ML-r2SCAN+rVV10 gives CsAlBr4 (cesium tetrabromoaluminate) (P2/c, no. 13) an estimated Eg (direct) of 5.0 eV.
ML-r²SCAN gives La2NP3Sn4 (P4/nmm) a smallest principal Drude plasma energy ħω_p of 1.5 eV.
ML-r2SCAN+U predicts that SrMn2FeF8 (P-1, no. 2) has a phonon cutoff frequency of 506 cm-1.
ML-r²SCAN predicts that MnZn5Al6 (P2/m) has a B of 88 GPa.